Surrogate-model predictions

crystal & space group & system & functional & migration barrier [eV] \\
\hline
WS2 & P63/mmc & Ta migration by the interstitial mechanism, bulk 2H, charge 0 & ML-r2SCAN & 1.59 \\
zinc-blende GaAs & F-43m & diffusion of the C(As)-V(As) complex, neutral charge state & estimated HSE06 & 2.6 \\
NiSi & Pnma & Mo migration by the vacancy mechanism, orthorhombic, on Si's site, paired with a vacancy of Si & ML-estimated r2SCAN & 1.78 \\
monoclinic ZrO2 & P2_1/c & diffusion of interstitial tantalum, 3+ charge state & ML-estimated HSE06 & 2.4 \\
fluorite-type CaF2 & Fm-3m & diffusion of the N(F)-V(F) complex, 1- charge state & surrogate r2SCAN & 1.46 \\
diamond-cubic C & Fd-3m & diffusion of interstitial silver, 1+ charge state & ML-r2SCAN & 2.33 \\
fcc Rh & Fm-3m & diffusion of the C(Rh)-V(Rh) complex & ML-predicted r2SCAN & 1.18 \\
3C-SiC & F-43m & diffusion of interstitial nickel, 1+ charge state & ML-estimated HSE06 & 1.9 \\
rock-salt MgO & Fm-3m & diffusion of interstitial sodium, 1+ charge state & estimated r2SCAN & 1.03 \\
SiO2 & P3221 & Zr migration by the interstitial mechanism, α-quartz, charge +1 & ML-r2SCAN & 0.53 \\
Al2O3 & R-3c & Cl migration by the vacancy mechanism, corundum, on O's site, paired with a vacancy of O, charge -1 & surrogate HSE06 & 5.39 \\
GeO2 & P42/mnm & C migration by the interstitial mechanism, rutile, charge -2 & ML-predicted HSE06 & 1.8 \\
rhombohedral LiTaO3 & R3c & diffusion of interstitial gold, 2+ charge state & ML-predicted r2SCAN & 1.55 \\
cuprite Cu2O & Pn-3m & diffusion of interstitial platinum, 2+ charge state & ML-r2SCAN & 0.98 \\
wurtzite ZnO & P6_3mc & diffusion of interstitial copper, 2+ charge state & ML-estimated r2SCAN & 0.6 \\
rhombohedral LaAlO3 & R-3c & diffusion of interstitial silicon, 2+ charge state & ML-predicted r2SCAN & 1.76 \\